Provenance: each value below was estimated by a machine-learned model emulating the named method, and none was calculated or measured. Some random noise has been added.

We consider the Ga_Si substitutional defect at the Si(110) face beneath a layer of ZrSi (remark: an idealized interface), for which the estimated r2SCAN bulk-to-interface segregation energy is about -0.8 eV.
Entry for an interface between V4As3 (relaxed from COD 1527137) and Si(111) containing interstitial Fe (remark: an idealized interface): estimated r2SCAN interfacial segregation energy = -2.03 eV.
The value we adopt for the estimated HSE06 binding energy (energy released when two neutral defects form a neutral pair) of a complex of substitutional Cl on the Se site and one Mn atom adsorbed on the sheet at nearest-neighbour separation in 1L MoSe2 is 1.4 eV.
Based on estimated r2SCAN+rVV10, the work of separation for ZrO2(001) (tetragonal zirconia structure) coated with Ta(110), with 9.0e14 S atoms per square centimetre at the boundary (remark: this method failed a lab check: a work of adhesion's change between two substrates) is estimated at 0.42 J/m².
